Compound & Symmetry & Functional & Remark & Result \\
\hline
SrIrAs & I4$_1$md & ML-PBEsol+SOC & - & resistivity at 300 K 80 μΩ cm \\
BaNi$_2$B$_2$C & C2/m & ML-DFT (r2SCAN) & - & resistivity at 300 K 29.9 μΩ cm \\
La$_7$YCo$_8$F$_{48}$ & R$\bar{3}$ & ML-HSE06, on the structure from r²SCAN+U & - & electronic permittivity 2.45 \\
NbFeSe$_4$ in bilayer form & - & ML-r²SCAN+rVV10 & this method failed a lab check & work of separation 0.356 J/m² \\